ML estimates for known or invented materials (not calculations).

ML-r²SCAN gives LaMg6Zn6 (#71) an average volume per atom of 19 Å³ per atom.

ML-r²SCAN gives Y6Ta9Ga10C5 (#164) a reflectance (λ = 633 nm) of 52 %.

ML-r²SCAN gives La2Sc6V (#12) an atomisation energy per atom including spin-orbit effects of 4.0 eV/atom.

ML-r²SCAN predicts that o-CsCu5S3 has a Debye temperature (ΘD) of 222 K.

ML-r²SCAN predicts that Ba2PdSiO6 (Fm-3m) (at 300 K) has a frequency at which the normalised accumulated lattice thermal conductivity reaches 50% of 72 cm^-1.

ML-r²SCAN gives Ag2Mo2O7 (#4) a F_vib(100 K) of 58 meV per atom.

ML-r²SCAN gives Fe2Si2AsP3 (C2) a F_vib(100 K) of 56 meV per atom.

ML-r²SCAN predicts that CsZn(CO3)(OH) (#7) has a mean polar LO phonon energy of 34 meV.

ML-HSE06 predicts that PoSeO4 (#5) has a bandgap calculated with spin–orbit coupling (SOC) of 3.6 eV.

ML-r2SCAN+rVV10 gives Sr2InSe2S2 (#36) a largest phonon frequency in the Brillouin zone of 349 cm^-1.

ML-r²SCAN predicts that Sc3Ru4Sb4 (#71) has an interband ε2 at 1.5 eV of 20.

ML-r²SCAN predicts that Eu5V4O15 (#164) has an atomisation energy per atom including spin-orbit effects of 6.1 eV/atom.

ML-r²SCAN gives Li4N3NbO12 (#146) a m_pol (holes) of 18 mₑ.

ML-r2SCAN with HSE06 band edges predicts that I on O's site in YGa3O6 (P63/mmc) (in the growth that favours it most) (remark: further charges may be stable) has an energy of formation for net charge 0 with the electron chemical potential at the VBM of 4.3 eV.

ML-r²SCAN gives CrNi8Pd16W7 (#123) an average sound velocity of 3.0 km s⁻¹.

ML-r2SCAN+rVV10 predicts that the Tl (0001)/delafossite-type PdCoO2 (01−12) interface has a vertical distance across the interface of 1.9 Å.